Predictions of a model fitted to DFT (not simulated directly)

PtGe₃P₂ (#1), In(Pt) / ML-r²SCAN with HSE06 band edges (remark: further charges may be stable) / transition level below conduction band (0/-1) 0.59 eV
ordered Mg₀.₅Hg₀.₅S (#26), Li(Mg) / ML-r²SCAN+rVV10 with HSE06 band edges (remark: further charges may be stable) / transition level below conduction band (0/-1) 1.71 eV
RaAuSF (#7), K(Ra) / ML-HSE06 (remark: further charges may be stable) / transition level below conduction band (0/-1) 2.63 eV
Cu₂MgSiTe₃S (#8), Li(Mg) / ML-DD-RSH-CAM (remark: further charges may be stable) / transition level below conduction band (0/-1) 1.72 eV